Estimates for ideal, clean interfaces

estimated r2SCAN+rVV10 gives RbSmO2(10-11) on an In2Si2O7(010) substrate a work of separation of 1.36 J/m².
estimated r2SCAN+rVV10 predicts that Pnma PtSi(100) on F-43m AlAs(100) (remark: this method failed a lab check: work of separation) has a work of separation of 2.07 J/m².
estimated r2SCAN+rVV10 gives YbSi2(11-21) on a BAs(110) substrate (remark: this method failed a lab check: work of separation) a work of separation of 1.95 J/m².
estimated r2SCAN+rVV10 predicts that ferroelectric orthorhombic ZrO2(100) on a BaSnF6(10-10) substrate has a work of separation of 1.42 J/m².
estimated r2SCAN+rVV10 predicts that Pm-3m TmTl(110) on C2/c Bi2Se3O10(100) (remark: this method failed a lab check: work of separation) has a work of separation of 3.07 J/m².
estimated r2SCAN+rVV10 gives YGe(010) on a RbTbSe2(10-11) substrate (remark: this method failed a lab check: work of separation) a work of separation of 0.73 J/m².
estimated r2SCAN+rVV10 predicts that PdCoO2(01-12) on a Pt2Si(100) substrate has a work of separation of 1.96 J/m².
estimated r2SCAN+rVV10 gives TiSe2(0001) on a LaCuO2(11-20) substrate (remark: this method failed a lab check: work of separation) a work of separation of 0.52 J/m².
estimated r2SCAN+rVV10 gives RhSi(110) on a NaScO2(10-14) substrate (remark: this method failed a lab check: work of separation) a work of separation of 1.1 J/m².
estimated r2SCAN+rVV10 predicts that CuPd(110) in contact with cubic perovskite-type KTaO3(110) (remark: this method failed a lab check: a work of adhesion's change between two substrates) has a work of separation of 0.9 J/m².
estimated r2SCAN+rVV10 gives LiPd(10-10) on a SrCaSi(001) substrate (remark: this method failed a lab check: work of separation) a work of separation of 2.23 J/m².
estimated r2SCAN+rVV10 predicts that PtSn2(111) on a PbClF(001) substrate (remark: this method failed a lab check: work of separation) has a work of separation of 0.28 J/m².